Machine-learning estimates, not calculations

crystal & symmetry & system & method & result \\
\hline
bixbyite In2O3 & - & 1NN complex of a single Ti atom replacing In with substitutional W on the In site & estimated HSE06 & energy gain upon Ti_In(+1) + W_In(+3) + e⁻ → Ti_In–W_In(+3) -0.51 eV \\
monoclinic ZrO2 & P21/c & Si at a site normally held by O next to one Cl atom in an interstitial position & estimated HSE06 & binding energy with pair and constituents neutral 1.3 eV \\
quartz-type GeO2 & - & F substituting for O paired with a Ni atom at an interstitial site & surrogate HSE06 & neutral binding energy 0.86 eV \\
zinc-blende SiGe & F-43m & Bi on Ge's site next to Sb on Si's site, an ordered alloy & ML-estimated HSE06 & association energy for Bi_Ge(+1) + Sb_Si(+1) + 2 e⁻ → Bi_Ge–Sb_Si(0) 0.12 eV \\
zircon-type HfSiO4 & - & interstitial Cu next to interstitial Ni & ML-HSE06 & neutral-state association energy 0.93 eV \\
monoclinic HfO2 & - & Be on Hf's site next to Sn on Hf's site & ML-predicted HSE06 & binding energy when E_F lies at mid-gap 0.24 eV \\
sapphire (Al2O3) & - & Sc on the Al site paired with a missing Al atom & estimated HSE06 & binding energy (attraction positive) for Sc_Al(0) + v_Al(-2) → Sc_Al–v_Al(-2) 0.52 eV \\
bulk 2H-WSe2 & - & Ag substituting for W in the first coordination shell of the As-on-Se substitution & ML-predicted HSE06 & pair binding energy at total charge 0 0.65 eV \\
4H-SiC & - & single F interstitial in the first coordination shell of the N_i defect & ML-HSE06 & fixed-charge binding energy for F_i(-1) + N_i(+1) → F_i–N_i(0) 1.81 eV \\
hexagonal GaN & - & Re_Ga-Ga_i pair & surrogate HSE06 & binding energy for Re_Ga(0) + Ga_i(+1) → Re_Ga–Ga_i(+1) 2.18 eV \\
zinc-blende ZnSe & - & titanium atom occupying a zinc site beside an In_Zn substitution & surrogate HSE06 & binding energy, neutral complex from neutral partners 0.13 eV \\
crystalline InGaZnO4, with Ga and Zn ordered in rows & - & F_O-Ge_In pair & surrogate HSE06 & binding energy (positive if they attract) (between neutral defects) -0.33 eV \\